Surrogate-model predictions

AlB₂(0001) on InAs(111)A was studied in ML-predicted r2SCAN+rVV10 (remark: this method failed a lab check: work of separation), where its work of interfacial separation equals 0.99 J/m^2.